- FrFe₂Cl₇ [Pnma]: ML-r2SCAN+U estimated E_gap 2.43 eV